# Learned estimates of DFT results for possibly hypothetical materials

| crystal | theory | remark | n-type Schottky barrier [eV] |
|---|---|---|---|
| Fd-3m La2Hf2O7(110) contacted by Pm-3m HoRh(110) | ML-r²SCAN+rVV10 with HSE06 band edges | this method failed a lab check; 4f levels left out | 1.74 |